Surrogate-model predictions

## B2 HoMg(100) with a hexagonal Nb$_{4}$AlC$_{3}$(0001) overlayer
ML-estimated r2SCAN+rVV10 results
W$_{sep}$: 3.02 J/m²

## interface between platinum(001) and ε-TaN-structured tantalum nitride (10$\bar{1}$1)
ML-estimated r2SCAN+rVV10 results
remark: this method has passed no lab check, and failed one on pairs that react
W$_{sep}$: 4.11 J/m²

## interface between ruthenium(0001) and MgB-ended magnesium diboride (10$\bar{1}$4)
ML-estimated r2SCAN+rVV10 results
remark: this method has passed no lab check, and failed one on pairs that react
W$_{sep}$: 3.57 J/m²

## wurtz-stannite copper zinc silicon sulfide (010) with an orthorhombic CaAg(001) overlayer
ML-estimated r2SCAN+rVV10 results
remark: this method failed a lab check: work of separation
W$_{sep}$: 1.09 J/m²